Machine-learning estimates, not calculations

When tetragonal NbPd3(112) on top of orthorhombic Li2PdO2(011) is calculated with ML-estimated r2SCAN+rVV10 (remark: this method failed a lab check: work of separation), the ideal work of separation (W_sep) is 1.77 J m⁻².
When tetragonal Ni3P(100) on top of orthorhombic ScSi(111) is calculated with ML-estimated r2SCAN+rVV10, the ideal work of separation (W_sep) is 3.03 J m⁻².
We ran ML-estimated r2SCAN+rVV10 on Pnma ZrGe(001) on Cmcm NbB(010) and found that its ideal work of separation (W_sep) is 3.78 J m⁻².
When NiAl(110) on HfSi(210) (FeB structure) is calculated with ML-estimated r2SCAN+rVV10 (remark: this method has passed no lab check, and failed one on pairs that react), the separation work is 2.89 J m⁻².